compound & symmetry & case & method & site-exchange energy for two neighboring atoms [eV] \\
\hline
CaMn$_{2}$O$_{4}$ & P2$_{1}$/m & Ca–Mn antisite pair, charge: 0 & ML-r²SCAN & 2.4 \\